Estimates for ideal, clean interfaces

Q: What does ML-r²SCAN+rVV10 give for Pb(111) on a ThRh₃(100) substrate?
A: The ideal work of separation is 3.29 J m⁻².

Q: What does ML-r²SCAN+rVV10 give for P63/mmc Zr(0001) on Imma BaAg2(011)?
A: The ideal work of separation is 1.8 J m⁻².

Q: What does ML-r²SCAN+rVV10 give for Mo₅Si₃(110) on a Ta₅Si₃(110) substrate?
A: The ideal work of separation is 5.87 J m⁻².

Task: estimate the ML-r²SCAN+rVV10 result for Im-3m Na(110) on F-43m BN(110) (remark: this method failed a lab check: work of separation).
Answer: ideal work of separation 0.99 J m⁻²

Q: What does ML-r²SCAN+rVV10 give for Zr(10-10) on a Ti₂AlC(0001) substrate?
A: The ideal work of separation is 3.74 J m⁻².

Q: What does ML-r²SCAN+rVV10 give for WC(10-10) on a LaRu₂(111) substrate?
A: The ideal work of separation is 3.61 J m⁻².

Task: estimate the ML-r²SCAN+rVV10 result for P-4m2 AlInP2(001) [zincblende (100)] on Fd-3m ZnAl2O4(100).
Answer: ideal work of separation 1.88 J m⁻²

Q: What does ML-r²SCAN+rVV10 give for Pm-3n V3Sb(110) on Pm-3n V3Ge(110)?
A: The ideal work of separation is 6.47 J m⁻².

Q: What does ML-r²SCAN+rVV10 give for ScGe₂(021) on a K₂Se(110) substrate (remark: this method failed a lab check: work of separation)?
A: The ideal work of separation is 0.61 J m⁻².

Q: What does ML-r²SCAN+rVV10 give for Hf₃AlN(010) on a Mo₂N(001) substrate?
A: The ideal work of separation is 3.95 J m⁻².

Q: What does ML-r²SCAN+rVV10 give for LiPb(11-20) on a TiSi₂(010) (Cmcm) substrate?
A: The ideal work of separation is 1.65 J m⁻².

Task: estimate the ML-r²SCAN+rVV10 result for ThSe(100) on a ZrMo₂(100) substrate.
Answer: ideal work of separation 2.42 J m⁻²

Task: estimate the ML-r²SCAN+rVV10 result for Ru(10-11) on a BaBr₂(001) substrate (remark: this method failed a lab check: work of separation).
Answer: ideal work of separation 0.91 J m⁻²

Q: What does ML-r²SCAN+rVV10 give for Pt₂Si(101) on a Cs₂Se₃(110) substrate (remark: this method failed a lab check: work of separation)?
A: The ideal work of separation is 0.87 J m⁻².

Task: estimate the ML-r²SCAN+rVV10 result for Cmc21 Sr2Nb2O7(010) on I-42d CuGaS2(110).
Answer: ideal work of separation 0.33 J m⁻²

Q: What does ML-r²SCAN+rVV10 give for Cmcm Zr3AlN(001) on Fm-3m Ba2MgWO6(100) (remark: this method failed a lab check: work of separation)?
A: The ideal work of separation is 2.6 J m⁻².

Task: estimate the ML-r²SCAN+rVV10 result for Im-3m Fe(110) on R-3 Ba2BiSbO6(0001) (remark: this method failed a lab check: work of separation).
Answer: ideal work of separation 0.61 J m⁻²

Q: What does ML-r²SCAN+rVV10 give for CaTiO₃(100) on a LaGaO₃(100) substrate?
A: The ideal work of separation is 2.83 J m⁻².

Task: estimate the ML-r²SCAN+rVV10 result for P63/mmc Hf(0001) on P-4m2 Ga2AsP(112) [zincblende (110)] (remark: this method failed a lab check: work of separation).
Answer: ideal work of separation 2.86 J m⁻²

Task: estimate the ML-r²SCAN+rVV10 result for PdHg(101) on a ZrS₃(001) substrate (remark: this method failed a lab check: work of separation).
Answer: ideal work of separation 0.54 J m⁻²

Task: estimate the ML-r²SCAN+rVV10 result for Co₂Si(001) on an Ag(111) substrate.
Answer: ideal work of separation 2.56 J m⁻²

Q: What does ML-r²SCAN+rVV10 give for TaSi₂(10-10) on a NbSi₂(10-10) substrate?
A: The ideal work of separation is 4.64 J m⁻².

Task: estimate the ML-r²SCAN+rVV10 result for TaIrTe₄(001) on an YbHg(100) substrate.
Answer: ideal work of separation 1.52 J m⁻²

Q: What does ML-r²SCAN+rVV10 give for NdZn(110) on a PtGeSe(010) substrate (remark: this method failed a lab check: work of separation)?
A: The ideal work of separation is 2.01 J m⁻².

Task: estimate the ML-r²SCAN+rVV10 result for Mg(10-10) on a Sr₂Ge(100) substrate (remark: this method failed a lab check: work of separation).
Answer: ideal work of separation 0.9 J m⁻²

Q: What does ML-r²SCAN+rVV10 give for HfGe₂(001) on a GaP(110) substrate (remark: this method failed a lab check: work of separation)?
A: The ideal work of separation is 1.1 J m⁻².

Q: What does ML-r²SCAN+rVV10 give for V(110) on a BaAg₅(11-21) substrate?
A: The ideal work of separation is 2.48 J m⁻².

Task: estimate the ML-r²SCAN+rVV10 result for CuAu(001) on a CsAu(110) substrate (remark: this method failed a lab check: work of separation).
Answer: ideal work of separation 1.43 J m⁻²

Q: What does ML-r²SCAN+rVV10 give for WP₂(021) on a ZrGe(010) substrate?
A: The ideal work of separation is 2.28 J m⁻².

Task: estimate the ML-r²SCAN+rVV10 result for TaSi₂(10-10) on a Sn(100) substrate.
Answer: ideal work of separation 2.06 J m⁻²

Q: What does ML-r²SCAN+rVV10 give for Ra(110) on a Ta₃B₂(110) substrate?
A: The ideal work of separation is 2.01 J m⁻².

Task: estimate the ML-r²SCAN+rVV10 result for Mo₂GaC(0001) on a PdSe₂(001) substrate (remark: this method failed a lab check: work of separation).
Answer: ideal work of separation 3.08 J m⁻²